Learned estimates of DFT results for known or invented materials:

[ML-r²SCAN+rVV10] cementite-type Cr3C(010)/cubic BaTe(100) stack (remark: this method failed a lab check): work of separation per unit area = 1.61 J m-2
[ML-r²SCAN+rVV10] CsNH·3H2O (space group P21/c, #14) (remark: without LO-TO splitting): maximum zone-center phonon frequency (no LO-TO splitting) = 3740 1/cm
[ML-DFT (r2SCAN)] Zn2Pt2Ca3Ge4 (space group Immm, #71), one germanium and one platinum atom with their lattice sites swapped, charge: 0: close anti-site pair energy = 0.33 eV
[an ML model of the study of adsorption in HSE06 (starting from r²SCAN's structures)] CrBa2S4(2 1 1) surface (space group I4/mmm, #139): adsorption energy E_ads of H at the HSE06 level = 0.08 eV
[ML-r²SCAN+rVV10] Na(110) on BaF2(110) (fluorite structure) (remark: this method failed a lab check): interface separation energy = 0.35 J m-2
[ML-DD-RSH-CAM] Cu2Be2PrP7 (space group P31m, #157), Cu-on-P antisite defect (Cu_{P}) (remark: further charges may be stable; 4f levels left out): acceptor ionization energy (1-/0) = 0.42 eV
[ML-r²SCAN+rVV10 with HSE06 band edges] orthorhombic YF3(010)/antifluorite Mg2Si(110) interface: valence band offset (YF3 relative to Mg2Si) = -7.20 eV
[ML-hybrid DFT (HSE06)] Li2TiF6 (space group P42/mnm): high-frequency relative permittivity = 2.29